According to ML-r²SCAN, Rb3Na3CrF12 in P-1 has a K/G of 2.21. According to ML-r²SCAN, KLiCdTe2 in C2 has a K/G of 1.99. According to ML-r²SCAN, YNiSb2 in P-1 has a K/G of 2.32. According to ML-r²SCAN, Sr3MgIrO6 in R-3c has a K/G of 2.02. At the ML-r2SCAN+rVV10 level, C10H8Br2ZnAs2 in Pban shows a K/G of 2.24. According to ML-r²SCAN, CaY5Mg6 in Immm has a K/G of 1.61. At the ML-r²SCAN level, Mo4Fe4PdSe8 in F-43m shows a K/G of 2.26. According to ML-r²SCAN, SCoRuAl in F-43m has a K/G of 2.04.